Approximate values from a learned model for possibly hypothetical materials.

According to ML-r2SCAN+rVV10 with HSE06 band edges, silver(111)/lanthanum oxybromide (001) has a Schottky barrier height for electrons of 1.4 eV.

At the ML-r2SCAN+rVV10 with HSE06 band edges level, lead(111)/yttrium disilicate (111) shows a Schottky barrier height for electrons of 2.5 eV.

According to ML-r2SCAN+rVV10 with HSE06 band edges, gold(001)/Ca-terminated calcium stannate (010) has a Schottky barrier height for electrons of 1.5 eV.

According to ML-r2SCAN+rVV10 with HSE06 band edges, CuPd(110)/calcium titanate (100) has a Schottky barrier height for electrons of 0.5 eV.

At the ML-r2SCAN+rVV10 with HSE06 band edges level, sodium(110)/quartz-type silica(0001) shows a Schottky barrier height for electrons of 0.8 eV.

According to ML-r2SCAN+rVV10 with HSE06 band edges, vanadium(110)/lithium oxide (111) has a Schottky barrier height for electrons of 3.8 eV.

According to ML-r2SCAN+rVV10 with HSE06 band edges, barium(110)/lithium tantalate (10−10) has a Schottky barrier height for electrons of 0.4 eV.

According to ML-r2SCAN+rVV10 with HSE06 band edges, Ni(001) on Bi2O3(010) (bismite structure) has a Schottky barrier height for electrons of 1.3 eV.

According to ML-r2SCAN+rVV10 with HSE06 band edges, thallium(0001)/beryllium aluminate (100) has a Schottky barrier height for electrons of 4.8 eV.

At the ML-r2SCAN+rVV10 with HSE06 band edges level, CuAu(101) on NaF(001) (rock salt structure) shows a Schottky barrier height for electrons of 4.4 eV.

At the ML-r2SCAN+rVV10 with HSE06 band edges level, CuPd(110) on YAlO3(010) (orthorhombic perovskite structure) shows a Schottky barrier height for electrons of 4.4 eV.

According to ML-r2SCAN+rVV10 with HSE06 band edges, lead(001)/strontium fluoride (111) has a Schottky barrier height for electrons of 3.5 eV.

According to ML-r2SCAN+rVV10 with HSE06 band edges, Pt(001) on MgO(110) (rock salt structure) has a Schottky barrier height for electrons of 3.6 eV.

According to ML-r2SCAN+rVV10 with HSE06 band edges, Al(001) on Nb2O5(111) (B-type pentoxide structure) has a Schottky barrier height for electrons of 0.3 eV.

At the ML-r2SCAN+rVV10 with HSE06 band edges level, gold(001)/Sn-terminated calcium stannate (010) shows a Schottky barrier height for electrons of 1.8 eV.

At the ML-r2SCAN+rVV10 with HSE06 band edges level, Pb(111) on ZnF2(110) (rutile structure) shows a Schottky barrier height for electrons of 0.6 eV.

According to ML-r2SCAN+rVV10 with HSE06 band edges, silver(001)/magnesium titanate (10−14) has a Schottky barrier height for electrons of 1.1 eV.

At the ML-r2SCAN+rVV10 with HSE06 band edges level, copper(001)/Sr-terminated strontium hafnate (101) shows a Schottky barrier height for electrons of 2.4 eV.

At the ML-r2SCAN+rVV10 with HSE06 band edges level, iridium(111)/Sn-terminated calcium stannate (010) shows a Schottky barrier height for electrons of 1.8 eV.

At the ML-r2SCAN+rVV10 with HSE06 band edges level, niobium(110)/magnesium tungstate (−111) shows a Schottky barrier height for electrons of 0.7 eV.

According to ML-r2SCAN+rVV10 with HSE06 band edges, rhenium(0001)/sodium chloride (001) has a Schottky barrier height for electrons of 2.9 eV.

According to ML-r2SCAN+rVV10 with HSE06 band edges, Cu(111) on YTaO4(−111) (M′-fergusonite structure) has a Schottky barrier height for electrons of 1.8 eV.

At the ML-r2SCAN+rVV10 with HSE06 band edges level, thallium(0001)/barium oxide (001) shows a Schottky barrier height for electrons of 1.4 eV.

At the ML-r2SCAN+rVV10 with HSE06 band edges level, copper(111)/strontium oxide (001) shows a Schottky barrier height for electrons of 2.5 eV.